# Predictions of a model fitted to DFT for known or invented materials

When PdCs2F4 (C2/m) (T = 300 K) is calculated with ML-DFT (r2SCAN), the percent of lattice heat conduction due to interband phonon tunneling is 16.1.

We ran ML-DFT (r2SCAN) on MgZn4As (F-43m) and found that its ε2^inter(1.5 eV) is 48.6.

We ran ML-DFT (r2SCAN) on Sr3Nb3Zn4InNi (P4/mmm) and found that its color coordinate L* is 77.6.

We ran ML-DFT (r2SCAN) on Au3Pt9Cu10Mn2 (P2/m) and found that its average sound velocity is 2.24 km s⁻¹.